Properties predicted by machine learning for materials that may not exist (not first-principles results).

ML-DFT (r2SCAN) run on amorphous Hf0.58Zn0.42O1.58 (remark: a learned potential made the glass) finished: ε_s = 18
ML-r²SCAN+U and HSE06 run on Ba2La2NiO12Te2 (R-3, rhombohedral) finished: ε_s = 17